Surrogate-model predictions

{"formula": "4H-SiC", "sg": "P6_3mc", "case": "Ge incorporated on the C sublattice next to the H interstitial", "xc": "estimated hybrid DFT (HSE06)", "binding energy (Fermi energy at mid-gap, isolated defects minus complex) [eV]": 0.37}
{"formula": "HfO2", "sg": "Pca2_1", "case": "F incorporated on the O sublattice next to Re incorporated on the Hf sublattice", "xc": "estimated hybrid DFT (HSE06)", "binding energy (F_{O}[+1] + Re_{Hf}[-1] ⇌ (F_{O}–Re_{Hf})[0], isolated defects minus complex) [eV]": 0.26}
{"formula": "corundum (Al2O3)", "case": "Sc incorporated on the Al sublattice next to interstitial O", "xc": "surrogate hybrid DFT (HSE06)", "binding energy (Sc_{Al}[+1] + O_{i}[+1] ⇌ (Sc_{Al}–O_{i})[+2], isolated defects minus complex) [eV]": 0.55}
{"formula": "monoclinic ZrO2", "case": "Ba incorporated on the Zr sublattice next to Y incorporated on the Zr sublattice", "xc": "estimated hybrid DFT (HSE06)", "binding energy (Fermi energy at the conduction band edge, isolated defects minus complex) [eV]": -0.25}